{"compound": "H₂BaPa₂O₇", "space_group": "I4/mmm", "method": "ML-r2SCAN shifted to the HSE06 gap+SOC", "onset of direct absorption at 1 per μm [eV]": 4.83}
{"compound": "Ca2CdP2", "space_group": "Fddd", "method": "ML-r2SCAN+rVV10 shifted to the HSE06 gap", "onset of direct absorption at 1 per μm [eV]": 1.97}
{"compound": "Cs₂SrUTe₄", "space_group": "P2/m", "method": "ML-r2SCAN+rVV10 shifted to the HSE06 gap", "onset of direct absorption at 1 per μm [eV]": 2.22}
{"compound": "KBeP", "space_group": "P4/nmm", "method": "ML-r2SCAN shifted to the HSE06 gap", "onset of direct absorption at 1 per μm [eV]": 2.69}
{"compound": "K₂Ba(NO₂)₄", "space_group": "C2/m", "method": "ML-r2SCAN shifted to the HSE06 gap", "onset of direct absorption at 1 per μm [eV]": 4.16}
{"compound": "Ba3MoO2(TeO3)4", "space_group": "C2/c", "method": "ML-r2SCAN shifted to the HSE06 gap", "onset of direct absorption at 1 per μm [eV]": 4.49}
{"compound": "Mg2GaSbO6", "space_group": "P21/c", "method": "ML-r2SCAN shifted to the HSE06 gap", "onset of direct absorption at 1 per μm [eV]": 4.63}
{"compound": "RaCu₂SiS₄", "space_group": "I222", "method": "ML-r2SCAN shifted to the HSE06 gap", "onset of direct absorption at 1 per μm [eV]": 3.25}
{"compound": "Y₃Sb₃Mo₂Se₁₃", "space_group": "Cccm", "method": "ML-r2SCAN+rVV10 shifted to the HSE06 gap", "onset of direct absorption at 1 per μm [eV]": 1.46}
{"compound": "SrAg₂TiF₈", "space_group": "P2/m", "method": "ML-r2SCAN shifted to the HSE06 gap+SOC", "onset of direct absorption at 1 per μm [eV]": 3.30}
{"compound": "Li₂V₂Si₂O₉", "space_group": "P4bm", "method": "ML-r2SCAN+U shifted to the HSE06 gap", "onset of direct absorption at 1 per μm [eV]": 4.05}
{"compound": "C₆H₁₂N₆O₁₀Zn", "space_group": "P1̄", "method": "ML-r2SCAN+rVV10 shifted to the HSE06 gap", "onset of direct absorption at 1 per μm [eV]": 4.10}
{"compound": "Ge₅Se₄S", "space_group": "Pnma", "method": "ML-r2SCAN+rVV10 shifted to the HSE06 gap", "onset of direct absorption at 1 per μm [eV]": 1.50}
{"compound": "Ca₂InGaTe₅", "space_group": "Cmc2₁", "method": "ML-r2SCAN+rVV10 shifted to the HSE06 gap", "onset of direct absorption at 1 per μm [eV]": 1.40}
{"compound": "C₈H₈MgF₆N₄Bi", "space_group": "P1̄", "method": "ML-r2SCAN+rVV10 shifted to the HSE06 gap", "onset of direct absorption at 1 per μm [eV]": 3.91}
{"compound": "CsRb₃Zn₃Te₂Se₃", "space_group": "P1̄", "method": "ML-r2SCAN+rVV10 shifted to the HSE06 gap", "onset of direct absorption at 1 per μm [eV]": 2.82}
{"compound": "K₇Zn₂₆Cr₃SiS₃₆", "space_group": "R3̄m", "method": "ML-r2SCAN shifted to the HSE06 gap", "onset of direct absorption at 1 per μm [eV]": 2.82}
{"compound": "Ca3Mg5Sn8O24", "space_group": "P1", "method": "ML-r2SCAN shifted to the HSE06 gap", "onset of direct absorption at 1 per μm [eV]": 4.36}
{"compound": "CdCN₃H₆I₃", "space_group": "Cc", "method": "ML-r2SCAN+rVV10 shifted to the HSE06 gap", "onset of direct absorption at 1 per μm [eV]": 3.99}
{"compound": "Ge₁₁H₁₂Ru₂O₄S", "space_group": "P1̄", "method": "ML-r2SCAN+rVV10 shifted to the HSE06 gap", "onset of direct absorption at 1 per μm [eV]": 2.78}
{"compound": "KLiBaBr₄", "space_group": "P2₁/m", "method": "ML-r2SCAN+rVV10 shifted to the HSE06 gap", "onset of direct absorption at 1 per μm [eV]": 5.79}
{"compound": "MgHg2Te3", "space_group": "Ama2", "method": "ML-r2SCAN+rVV10 shifted to the HSE06 gap", "onset of direct absorption at 1 per μm [eV]": 1.07}
{"compound": "Ba₄Zn₃F₁₄", "space_group": "P6̄2m", "method": "ML-r2SCAN shifted to the HSE06 gap", "onset of direct absorption at 1 per μm [eV]": 8.25}
{"compound": "OH₄N₆", "space_group": "P2₁/c", "method": "ML-r2SCAN+rVV10 shifted to the HSE06 gap", "onset of direct absorption at 1 per μm [eV]": 5.71}